These calculated values have been blurred a little, so none is exact

compound; symmetry; system; theory; remark; result
wurtzite AlN; P63mc; O on the N site next to Sc in place of one Al atom; approximate HSE06; -; binding energy associated with O_N(+1) + Sc_Al(0) → O_N–Sc_Al(+1) 0.11 eV
4H-SiC; -; P substituting for Si as a nearest neighbour of the B_C substitutional defect; approximate HSE06; -; pair binding energy at total charge +1 0.81 eV
3C-GaP; -; first-neighbour pair formed by the P vacancy and the Zn_Ga substitutional defect; approximate HSE06; v_P can rearrange into a lower defect; E_B (neutral) 2.6 eV
diamond cubic Si; -; Ge_Si-Si_i complex; approximate HSE06; -; binding energy, neutral complex from neutral partners 0.17 eV
beta-Ga2O3; C2/m; Li_Ga-Zr_Ga complex; approximate HSE06; -; reaction energy gain for Li_Ga(0) + Zr_Ga(+1) → Li_Ga–Zr_Ga(+1) 0.05 eV
alpha-quartz SiO2; P3221; C on O's site next to S on O's site; approximate HSE06; C_O–S_O(-2) has rearranged away from the named sites; complex binding energy with E_F at the conduction band's bottom 1.75 eV
zinc-blende GaAs; F-43m; B_Ga-V_Ga complex; approximate HSE06; "B_Ga–v_Ga can rearrange into a lower defect; v_Ga can rearrange into a lower defect"; binding energy (positive if they attract) (B_Ga(0) + v_Ga(-3) → B_Ga–v_Ga(-3)) 0.06 eV
wurtzite ZnO; -; substitutional S on the O sublattice beside a Cl_O substitution; approximate HSE06; the host may rearrange around S_O(+2); equilibrium binding energy at the valence band's top 0.16 eV
theta-Al2O3; -; single H interstitial directly beside interstitial H; approximate HSE06; -; binding energy (positive if they attract) (H_i(+1) + H_i(+1) → H_i–H_i(+2)) -0.12 eV
monoclinic HfO2; -; La replacing a Hf atom next to Zr on the Hf site; approximate HSE06; -; binding energy at E_F = the conduction band's bottom 0.37 eV
zinc-blende ZnS; -; complex of Al substituting for Zn and substitutional Al on the Zn sublattice; approximate HSE06; -; fixed-charge binding energy (q = 0) 0.11 eV
wurtzite GaN; -; C-on-Ga substitution and S occupying one N site side by side; approximate HSE06; the host may rearrange around C_Ga–S_N(0); binding energy, neutral complex from neutral partners 1.41 eV
alpha-Ge; -; Bi on Ge's site next to P on Ge's site; approximate HSE06; -; binding energy (attraction positive) for Bi_Ge(+1) + P_Ge(+1) → Bi_Ge–P_Ge(+2) -0.46 eV
periclase (MgO); -; complex of B on the Mg site and Sc substituting for Mg; approximate HSE06; -; binding energy of the complex formed via B_Mg(-1) + Sc_Mg(+1) → B_Mg–Sc_Mg(0) 0.71 eV
rhombohedral perovskite LaAlO3; -; Sr occupying one La site next to the V_La defect; approximate HSE06; -; reaction energy gain for Sr_La(-1) + v_La(-2) → Sr_La–v_La(-3) -0.17 eV
bulk hexagonal BN; -; nearest-neighbour configuration of a single Si atom replacing B and a single Mg atom replacing B; approximate HSE06; the host may rearrange around Mg_B–Si_B(-2); binding energy evaluated at the conduction band's bottom 1.01 eV